# Properties predicted by machine learning for materials that may not exist

[ML-r2SCAN+rVV10 with HSE06 band edges] tetragonal CdSnP2(110)/hexagonal CdS(11-20), coincidence cell 4: valence offset (film less substrate) = 1.0 eV
[ML-r2SCAN+rVV10 with HSE06 band edges] tetragonal AlInAs2(100) [zincblende (110)]/cubic CdS(110): valence offset (film less substrate) = 1.4 eV
[ML-r2SCAN+rVV10 with HSE06 band edges] trigonal BaMg2As2(10-11)/orthorhombic BaI2(001): valence offset (film less substrate) = 1.8 eV
[ML-r2SCAN+rVV10 with HSE06 band edges] rhombohedral LaAlO3(10-14)/tetragonal AgGaS2(101): valence offset (film less substrate) = -2.1 eV
[ML-r2SCAN+rVV10 with HSE06 band edges] cubic GaSb(110)/monoclinic Al2O3(100): valence offset (film less substrate) = 3.0 eV
[ML-r2SCAN+rVV10 with HSE06 band edges] rhombohedral PrAlO3(0001)/trigonal HfS2(0001) (remark: 4f levels left out): valence offset (film less substrate) = -0.7 eV
[ML-r2SCAN+rVV10 with HSE06 band edges] Pnnm RuAs2(010) on F-43m BP(100): valence offset (film less substrate) = -0.3 eV
[ML-r2SCAN+rVV10 with HSE06 band edges] zircon-type CaCrO4(100)/rhombohedral TlErS2(0001) (remark: 4f levels left out): valence offset (film less substrate) = -3.6 eV
[ML-r2SCAN+rVV10 with HSE06 band edges] cubic Ca3SnO(110)/cubic La2O3(110): valence offset (film less substrate) = 4.4 eV
[ML-r2SCAN+rVV10 with HSE06 band edges] orthorhombic MgB4(101)/tetragonal AlInAs2(001) [zincblende (100)]: valence offset (film less substrate) = 1.1 eV
[ML-r2SCAN+rVV10 with HSE06 band edges] trigonal ZrS2(0001)/cubic Si(100): valence offset (film less substrate) = -0.6 eV
[ML-r2SCAN+rVV10 with HSE06 band edges] orthorhombic YF3(101)/trigonal CaMg2As2(10-11): valence offset (film less substrate) = -7.0 eV
[ML-r2SCAN+rVV10 with HSE06 band edges] pyrite-type RuTe2(111)/cubic Cu3NbSe4(100): valence offset (film less substrate) = 0.1 eV
[ML-r2SCAN+rVV10 with HSE06 band edges] cubic AlP(110)/cubic CaO(100): valence offset (film less substrate) = 1.8 eV
[ML-r2SCAN+rVV10 with HSE06 band edges] tetragonal CuAlS2(110)/cubic BP(100): valence offset (film less substrate) = -0.8 eV
[ML-r2SCAN+rVV10 with HSE06 band edges] I-4 ZnGa2Se4(100) on Cmcm BaZnOS(010): valence offset (film less substrate) = -0.2 eV